Rough figures, taken from calculations and perturbed at random

## w-AlN, Ca_Al–C_N
approximate HSE06 results
(−/0) thermodynamic transition level above the valence band edge: 1.02 eV

## α-Al₂O₃ [R-3c], Ge_Al–C_Al
approximate HSE06 results
(+/2+) thermodynamic transition level above the valence band edge: 4.67 eV

## wurtzite GaN [P6₃mc], point defect C_N
approximate HSE06 results
(−/0) thermodynamic transition level above the valence band edge: 1.31 eV

## diamond cubic Si, Se_Si–B_Si
approximate HSE06 results
remark: at or just beyond a band edge in HSE06
(−/0) thermodynamic transition level above the valence band edge: 1.45 eV

## monoclinic ZrO2 [P21/c], Ti on Zr's site next to interstitial O
approximate HSE06 results
(2−/0) thermodynamic transition level above the valence band edge: 1.98 eV

## cubic BN [F-43m], Hᵢ–V_B
approximate HSE06 results
(2−/−) thermodynamic transition level above the valence band edge: 2.82 eV

## hexagonal La2O3 [P-3m1], F on O's site next to a vacancy of O
approximate HSE06 results
(+/2+) thermodynamic transition level above the valence band edge: 4.34 eV

## MgO [Fm-3m], N on O's site next to Sc on Mg's site
approximate HSE06 results
(0/+) thermodynamic transition level above the valence band edge: 1.54 eV

## 4H-SiC [P6₃mc], complex formed by a vanadium substitutional on silicon and a phosphorus substitutional on silicon
approximate HSE06 results
(0/+) thermodynamic transition level above the valence band edge: 1.83 eV

## m-HfO₂, Cuᵢ–C_O
approximate HSE06 results
remark: C_O–Cu_i(+7) may not be converged; C_O–Cu_i(+5) may not be converged; a level of C_O–Cu_i may be missing
(5+/7+) thermodynamic transition level above the valence band edge: 1.59 eV

## cubic CdTe, As_Te–As_Te
approximate HSE06 results
remark: a lower state of As_Te–As_Te(+1) may be missing
(+/2+) thermodynamic transition level above the valence band edge: 0.47 eV

## α-quartz SiO₂ [P3₂21], S_O–As_Si
approximate HSE06 results
(−/0) thermodynamic transition level above the valence band edge: 4.16 eV

## beta-Si₃N₄, Hf_Si–Hf_Si
approximate HSE06 results
(−/0) thermodynamic transition level above the valence band edge: 4.05 eV

## sinoite (Si₂N₂O), Al_Si–Al_Si
approximate HSE06 results
(2−/−) thermodynamic transition level above the valence band edge: 1.8 eV

## monoclinic InGaZnO₄ [P2/m], V_Ga–N_O, ordered alloy
approximate HSE06 results
remark: the host may rearrange around N_O–v_Ga(+4); N_O–v_Ga(+4) may not be converged; the host may rearrange around N_O–v_Ga(+2)
(2+/4+) thermodynamic transition level above the valence band edge: 0.79 eV

## monoclinic HfZrO₄ [Pc], La_Hf–Al_Zr, ordered alloy
approximate HSE06 results
remark: the host may rearrange around Al_Zr–La_Hf(+2); the host may rearrange around Al_Zr–La_Hf(+1)
(+/2+) thermodynamic transition level above the valence band edge: 1.08 eV

## cubic GaAs, In_Ga–Ga_As
approximate HSE06 results
(−/0) thermodynamic transition level above the valence band edge: 0.5 eV

## tetragonal rutile SnO₂, V_Sn–Sb_Sn
approximate HSE06 results
remark: Sb_Sn–v_Sn(+1) can rearrange into a lower defect; the host may rearrange around Sb_Sn–v_Sn(+1); the host may rearrange around Sb_Sn–v_Sn(0); Sb_Sn–v_Sn can rearrange into a lower defect
(0/+) thermodynamic transition level above the valence band edge: 1.5 eV

## β-Ga2O3 [C2/m], Fe on Ga's site next to N on O's site
approximate HSE06 results
(−/0) thermodynamic transition level above the valence band edge: 2.8 eV

## 2H-WS2 [P63/mmc], C on S's site next to Re on W's site
approximate HSE06 results
remark: at or just beyond a band edge in HSE06
(0/+) thermodynamic transition level above the valence band edge: -0.17 eV

## cubic Sc2O3 [Ia-3], Zr on Sc's site next to interstitial H
approximate HSE06 results
(0/2+) thermodynamic transition level above the valence band edge: 3.03 eV

## sphalerite ZnSe, In_Zn–Al_Zn
approximate HSE06 results
(0/2+) thermodynamic transition level above the valence band edge: 2.31 eV

## rutile GeO2 [P42/mnm], Al on Ge's site next to Si on Ge's site
approximate HSE06 results
(−/0) thermodynamic transition level above the valence band edge: 0.55 eV

## anatase TiO2 [I41/amd], Al on Ti's site
approximate HSE06 results
(−/0) thermodynamic transition level above the valence band edge: 0.98 eV